Values estimated by a neural network (not simulated directly):

Within ML-r2SCAN and r2SCAN+rVV10, Ba8CaMgSe5S5 (R-3m) is found to have a static k value of 12.8.

Within ML-DFT-HSE06, Mg3TeSe2 (Cmc21) is found to have a static k value of 7.0.

KVS2 (P6_3/mmc) was studied in ML-r2SCAN+rVV10, with PBEsol+U's ε∞, where its static k value equals 14.5.

MgBe3S4 (P-43m) was studied in ML-DFT-r2SCAN, where its static k value equals 7.2.

Within ML-DFT-r2SCAN, Li2AgAsS4 (I-4) is found to have a static k value of 8.0.

Within ML-r2SCAN+rVV10 and HSE06, ZnAl2SiN4 (I-42m) is found to have a static k value of 8.4.

Within ML-r2SCAN+U and HSE06, SrTi(CO3)F2 (P6_3) is found to have a static k value of 12.3.

BaGa2GeTe5 (P2_1) was studied in ML-r2SCAN+rVV10, where its static k value equals 15.3.

Within ML-r2SCAN and r2SCAN+rVV10, Sr3PbS4 (R-3m) is found to have a static k value of 27.3.

Within ML-PBEsol+U, WTiO4 (Cmmm) is found to have a static k value of 46.7.

Zr3TiO8 (P-43m) was studied in ML-DFT-r2SCAN, where its static k value equals 30.4.

Within ML-r2SCAN+U and HSE06, Ca5O4S (R-3m) is found to have a static k value of 12.7.